# Properties predicted by machine learning for possibly hypothetical materials (not calculations)

[ML-r2SCAN+rVV10] NaPb₂GaBr₆ [R3]: predicted minimum direct band gap = 3.00 eV
[ML-GW (G0W0 from r2SCAN)] CoSiN₂ [Cmce]: predicted minimum direct band gap = 1.79 eV
[ML-HSE06] Ti₂HgPdF₁₂ [Cmm2]: predicted minimum direct band gap = 3.70 eV
[ML-HSE06] C₁₈H₁₄FNO₃P [P1̄]: predicted minimum direct band gap = 4.03 eV
[ML-HSE06] RuSeS [C2]: predicted minimum direct band gap = 1.72 eV
[ML-r2SCAN+U] ordered Na₁.₅Li₀.₅MnO₃ [P1̄]: predicted minimum direct band gap = 2.33 eV
[ML-r2SCANh] NaSbSe₂ [R3̄m]: predicted minimum direct band gap = 1.58 eV
[ML-r2SCAN] ordered Sr₃Sb₀.₅P₁.₅ [P2₁/m]: predicted minimum direct band gap = 1.11 eV
[ML-PBEsol] ThRu2Os2As10P2 [C2/m]: predicted minimum direct band gap = 0.51 eV
[ML-r2SCAN+U] MgHf₂O₅ [P1̄]: predicted minimum direct band gap = 5.14 eV
[ML-r2SCAN] Ba₃TbN₃HF [Pnma] (remark: 4f levels left out): predicted minimum direct band gap = 1.52 eV
[ML-HSE06] BaCa₂Sc₆O₁₂ [P3̄]: predicted minimum direct band gap = 5.23 eV
[ML-r2SCAN] ordered YAgSe₀.₅S₁.₅ [Cm]: predicted minimum direct band gap = 1.69 eV
[ML-r2SCAN+U+rVV10] ordered Li₀.₅Na₀.₅O [R3̄m]: predicted minimum direct band gap = 3.13 eV
[ML-HSE06] LiSnAsP2S6 [Pca21]: predicted minimum direct band gap = 2.53 eV
[ML-r2SCAN+U] Ba₃MnTi₂O₈ [P3̄m1]: predicted minimum direct band gap = 3.75 eV
[ML-r2SCAN] SrCuFe₂O₅ [P1̄]: predicted minimum direct band gap = 1.08 eV
[ML-HSE06] TiFeCo₂As₄O₁₆ [Pbcm]: predicted minimum direct band gap = 2.47 eV
[ML-r2SCAN] BaSrGeS₄ [P2₁/m]: predicted minimum direct band gap = 2.94 eV
[ML-HSEsol] PSSe2 [P1]: predicted minimum direct band gap = 2.46 eV
[ML-r2SCAN] Ba2MnVOF10 [Cc]: predicted minimum direct band gap = 1.43 eV
[ML-r2SCAN+U] NbNi3PRh3O12 [P-1]: predicted minimum direct band gap = 0.42 eV
[ML-r2SCAN+rVV10] La2AgGaSe5 [Cmc21]: predicted minimum direct band gap = 1.15 eV
[ML-HSE06] LaCr2VO6 [R3]: predicted minimum direct band gap = 3.02 eV